Predictions of a model fitted to DFT for known or invented materials

Calculations on SiO2-Y2O3-Al2O3-SrO glass (molar ratio 79.8:6.7:5.6:7.9) with ML-r2SCAN (remark: a learned potential made the glass) yield an estimated gap with tail states of 4.67 eV. With ML-HSE06, we obtain for Si0.96Ta0.04O1.35N0.45 glass (remark: a learned potential made the glass) an estimated gap with tail states of 3.97 eV. Calculations on AuSn on ZnS(001) with ML-r2SCAN yield an interface energy of 0.74 J/m². Calculations on a (11-1) slab of monoclinic Mo2WO6 [#15] (from the bulk band edges) with ML-HSE06 yield an ionization energy of 5.64 eV.